| Crystal | Symmetry | Theory | Estimated least direct gap [eV] |
|---|---|---|---|
| rhombohedral Rb2LiGaF6 (rubidium lithium gallium fluoride) | R-3m, rhombohedral | ML-r²SCAN+rVV10 | 7.64 |
| triclinic Fe2SrBaAs2Se5O5 | P1, triclinic | ML-r²SCAN+U | 1.28 |
| monoclinic silicon(II) fluoride | P21/c, monoclinic | ML-GW (G0W0 from r²SCAN) | 6.08 |
| monoclinic TaLiSi2O6 | C2/c, monoclinic | ML-r²SCAN+U+rVV10 | 2.03 |
| monoclinic In2Li2TeS3 | C2, monoclinic | ML-HSE06 | 2.74 |
| tetragonal Ag2MgCdP2 (silver magnesium cadmium phosphide) | P-4m2, tetragonal | ML-HSE06 | 0.70 |
| monoclinic Be3SeS2 | Cc, monoclinic | ML-r²SCAN+rVV10 | 3.70 |
| Ba3La2Sb4 | P-42m | ML-HSE06 | 0.85 |
| Rb2Ag2ZrO3S | P1 | ML-HSE06 | 3.22 |
| Li4PtRuO6 | C2 | ML-r2SCAN | 0.53 |
| Sr3MgZr2Ag4F20 | P2/m | ML-r2SCAN | 3.01 |
| rhombohedral Hg2Ce2RbKO6 | R3, rhombohedral | ML-HSE06 | 2.85 |
| triclinic LaMg2GaO5 (lanthanum magnesium gallium oxide) | P1, triclinic | ML-r2SCAN | 3.89 |
| rhombohedral AgCuCr2O8 | R-3, rhombohedral | ML-r2SCAN | 0.56 |
| rhombohedral barium hydride nitride | R-3m, rhombohedral | ML-HSE06 | 2.02 |
| monoclinic LaMg3AlN4 (lanthanum magnesium aluminum nitride) | P21/c, monoclinic | ML-r2SCAN | 2.53 |
| monoclinic Ca6Sb3As | P21/c, monoclinic | ML-HSE06 | 1.60 |
| monoclinic Ac2Ti2O7 (actinium titanium oxide) | C2/m, monoclinic | ML-PBEsol | 4.00 |
| tetragonal NaScO2 (sodium scandium oxide) | I-42d, tetragonal | ML-r2SCAN | 4.59 |
| triclinic Mo5O12F6 | P1, triclinic | ML-HSE06 | 3.59 |
| rhombohedral Ni2SeO6Fe | R-3, rhombohedral | ML-r²SCAN+U+rVV10 | 1.59 |
| monoclinic Bi3GaTe6 (bismuth gallium telluride) | P21/c, monoclinic | ML-r2SCAN | 0.73 |
| rhombohedral Sc2GeTe3Se | R3m, rhombohedral | ML-r2SCAN | 1.00 |
| tetragonal Fr2K5Au3O2 (francium potassium gold oxide) | I4/mmm, tetragonal | ML-HSE06 | 1.52 |
| cubic K2OF2 | Im-3m, cubic | ML-HSE06 | 4.02 |
| tetragonal Y2Mo2O7 (yttrium molybdenum oxide) | I41/a, tetragonal | ML-HSE06 | 1.42 |
| monoclinic KYBe2F8 (potassium yttrium beryllium fluoride) | C2/m, monoclinic | ML-r2SCAN | 7.98 |
| hexagonal Mg2Co3O8 (magnesium cobalt oxide) | P63mc, hexagonal | ML-HSE06 | 2.37 |
| Bi2PbS4 | Pnma | ML-HSE06 | 1.73 |
| Sr2Sc2Cu2O7 | Ima2 | ML-r2SCAN | 1.17 |
| cubic Sr3Sb4 (strontium antimonide) | I-43d, cubic | ML-HSE06 | 0.94 |
| Fr8Na3AgBi4Cl24 | P21/m | ML-HSE06 | 3.97 |